Machine-learning estimates, not calculations

monoclinic HfO2 (P21/c), Lu on Hf's site next to interstitial C by estimated hybrid DFT (HSE06) (remark: shallow levels aren't counted) => transition level below conduction band (-3/-4) 0.14 eV